Surrogate-model predictions

orthorhombic TcP3(100) grown on rhombohedral Al2O3(01-12) was studied in ML-r2SCAN+rVV10, where its work of separation equals 0.81 J/m².
Within ML-r2SCAN+rVV10, hexagonal VP(10-10) grown on SnSe(010) (Cmcm) (remark: this method failed a lab check: work of separation) is found to have a work of separation of 0.51 J/m².
Within ML-r2SCAN+rVV10, rhombohedral Bi4Se3(0001) grown on H-phase Ti2AlN(0001) is found to have a work of separation of 3.3 J/m².
Within ML-r2SCAN+rVV10, cubic YbHg(110) grown on hexagonal LaGa2(10-12) is found to have a work of separation of 1.86 J/m².